## Zr-Al-Si metallic glass (24 at.% Al and 7 at.% Si, balance Zr)
ML-DFT (r2SCAN) results
remark: a learned potential made the glass
ΔE_form: -0.26 eV/atom

## amorphous niobium lead tantalum oxide (Nb₀.₆₆Pb₀.₂₂Ta₀.₁₂O₂.₁₇)
ML-r²SCAN+rVV10 results
remark: a learned potential made the glass
ΔE_form: -2.68 eV/atom

## a-Si₀.₀₉₅B₀.₉₀₅:H (26 at.% H, ρ = 1.976 g/cm³)
ML-r²SCAN+rVV10 results
remark: a learned potential made the glass
ΔE_form: 0.14 eV/atom

## amorphous Ni51Bi49 oxide
ML-r²SCAN+rVV10 results
remark: a learned potential made the glass
ΔE_form: -1.30 eV/atom

## a-C-Mo (3 at.% Mo, balance C, ρ = 3.457 g/cm³)
ML-r²SCAN+rVV10 results
remark: a learned potential made the glass
ΔE_form: 0.57 eV/atom

## amorphous Ge33Sn25S42
ML-r²SCAN+rVV10 results
remark: a learned potential made the glass
ΔE_form: -0.17 eV/atom

## a-Se-In-Ge-Te (17 at.% In, 11 at.% Ge and 10 at.% Te, balance Se)
ML-r²SCAN+rVV10 results
remark: a learned potential made the glass
ΔE_form: -0.29 eV/atom

## amorphous Si71Co29 oxide
ML-r²SCAN+rVV10 results
remark: a learned potential made the glass
ΔE_form: -2.71 eV/atom

## a-HfSiON (26.2 at.% Hf, 8.7 at.% Si, 55.3 at.% O and 9.8 at.% N)
ML-r²SCAN+rVV10 results
remark: a learned potential made the glass
ΔE_form: -3.20 eV/atom

## amorphous Si75Zn25 oxynitride with 22% N
ML-r²SCAN+rVV10 results
remark: a learned potential made the glass
ΔE_form: -2.25 eV/atom

## amorphous Al64Sc28N8 oxynitride with 36% N
ML-r²SCAN+rVV10 results
remark: a learned potential made the glass
ΔE_form: -2.58 eV/atom

## amorphous Si86Al7P7 oxide
ML-r²SCAN+rVV10 results
remark: a learned potential made the glass
ΔE_form: -2.93 eV/atom

## amorphous hafnium titanium phosphorus oxide (Hf₀.₅₇Ti₀.₂₃P₀.₂O₂.₁)
ML-r²SCAN+rVV10 results
remark: a learned potential made the glass
ΔE_form: -3.36 eV/atom

## amorphous In56Sn26Hf10Zn8 oxide
ML-r²SCAN+rVV10 results
remark: a learned potential made the glass
ΔE_form: -1.98 eV/atom

## a-SiC₀.₈₁₈ (ρ = 2.537 g/cm³)
ML-r²SCAN+rVV10 results
remark: a learned potential made the glass
ΔE_form: 0.28 eV/atom

## amorphous Li42Cu35Si18Al5 oxide
ML-r²SCAN+rVV10 results
remark: a learned potential made the glass
ΔE_form: -2.19 eV/atom

## amorphous Fe44B39Nb17
ML-DFT (r2SCAN) results
remark: a learned potential made the glass
ΔE_form: -0.12 eV/atom

## a-AlSiON (30.2 at.% Al, 14.9 at.% Si, 14.8 at.% O and 40.1 at.% N)
ML-r²SCAN+rVV10 results
remark: a learned potential made the glass
ΔE_form: -1.74 eV/atom

## a-SiLaON (30.5 at.% Si, 11.9 at.% La, 15.6 at.% O and 42.1 at.% N)
ML-r²SCAN+rVV10 results
remark: a learned potential made the glass
ΔE_form: -1.81 eV/atom

## a-Zr-Ca-H (27 at.% Ca and 8 at.% H, balance Zr, ρ = 2.616 g/cm³)
ML-r²SCAN+rVV10 results
remark: a learned potential made the glass
ΔE_form: 0.22 eV/atom

## Fe-Co-B-Cr metallic glass (31 at.% Co, 21 at.% B and 8 at.% Cr, balance Fe)
ML-DFT (r2SCAN) results
remark: a learned potential made the glass
ΔE_form: 0.05 eV/atom

## amorphous hafnium tantalum titanium oxide (Hf₀.₇₁Ta₀.₁₉Ti₀.₁O₂.₀₉₅)
ML-r²SCAN+rVV10 results
remark: a learned potential made the glass
ΔE_form: -3.55 eV/atom

## amorphous indium tellurium oxide (In₀.₅₁Te₀.₄₉O₁.₇₄₅)
ML-r²SCAN+rVV10 results
remark: a learned potential made the glass
ΔE_form: -1.51 eV/atom

## amorphous Si50Y37Hf13 oxide
ML-r²SCAN+rVV10 results
remark: a learned potential made the glass
ΔE_form: -3.41 eV/atom

## amorphous Si51Ba49 oxide
ML-r²SCAN+rVV10 results
remark: a learned potential made the glass
ΔE_form: -3.19 eV/atom

## a-SiCaON (35.1 at.% Si, 5.2 at.% Ca, 28 at.% O and 31.6 at.% N)
ML-r²SCAN+rVV10 results
remark: a learned potential made the glass
ΔE_form: -1.95 eV/atom

## a-Te-Sb-Ge (35 at.% Sb and 16 at.% Ge, balance Te)
ML-r²SCAN+rVV10 results
remark: a learned potential made the glass
ΔE_form: 0.05 eV/atom

## a-Hf–Al–Zr–Nb–O (18.5 at.% Hf, 8.2 at.% Al, 5.1 at.% Zr, 2.4 at.% Nb and 65.7 at.% O)
ML-r²SCAN+rVV10 results
remark: a learned potential made the glass
ΔE_form: -3.54 eV/atom

## a-Y-Te-O (cation ratio Y:Te = 89:11)
ML-r²SCAN+rVV10 results
remark: a learned potential made the glass
ΔE_form: -3.52 eV/atom

## Fe-Si-La metallic glass (37 at.% Si and 5 at.% La, balance Fe)
ML-DFT (r2SCAN) results
remark: a learned potential made the glass
ΔE_form: -0.14 eV/atom

## a-Ge-Se-Si (34 at.% Se and 31 at.% Si, balance Ge)
ML-r²SCAN+rVV10 results
remark: a learned potential made the glass
ΔE_form: -0.05 eV/atom

## amorphous Fe44Al56 at 2.559 g/cm³
ML-r²SCAN+rVV10 results
remark: a learned potential made the glass
ΔE_form: 0.12 eV/atom